Task: estimate the ML model of a dielectric-dependent hybrid + spin-orbit coupling result for the PbTiO3/Y0.5Bi0.5ScO3 interface grown on KTa0.5Nb0.5O3(001) (remark: this method failed a lab check).
Answer: valence band offset ΔEv (positive if lower in Y0.5Bi0.5ScO3) 0.16 eV

Task: estimate the ML model of a dielectric-dependent hybrid + spin-orbit coupling result for KNbO3/CaZr0.5Sn0.5O3 on Sr0.5Pb0.5HfO3(001) (remark: this method failed a lab check).
Answer: valence band offset ΔEv (positive if lower in CaZr0.5Sn0.5O3) 0.88 eV